| formula | space group | case | functional | valence band maximum below the vacuum level [eV] |
|---|---|---|---|---|
| nickel tin oxide Ni<sub>6</sub>Sn<sub>2</sub>O<sub>9</sub> | P-31c, No. 163 | (10-10) surface | ML-r2SCAN meta-GGA | 4.82 |
| Mg<sub>5</sub>TaAl<sub>2</sub>B<sub>2</sub>O<sub>13</sub>(10-1) slab | P1, No. 1 | - | ML-r2SCAN meta-GGA | 2.95 |
| gadolinium chromium oxide Gd<sub>2</sub>CrO<sub>6</sub> | P2/c, No. 13 | (013) surface | ML-r2SCAN meta-GGA | 6.47 |
| thorium zirconium oxide Th<sub>3</sub>ZrO<sub>8</sub> | P4/mmm, No. 123 | (102) surface | ML-r2SCAN meta-GGA | 6.06 |